Estimates for ideal, clean interfaces

Q: What does ML-predicted r2SCAN+rVV10 give for the Cu(001)–ZnF2(100) interface (remark: this method has passed no lab check, and failed one on pairs that react)?
A: The reversible work per unit area to separate the interface into two free surfaces is 0.57 J m-2.

Q: What does ML-predicted r2SCAN+rVV10 give for the Sr(111)–NbC(110) interface (remark: this method has passed no lab check, and failed one on pairs that react)?
A: The reversible work per unit area to separate the interface into two free surfaces is 2.45 J m-2.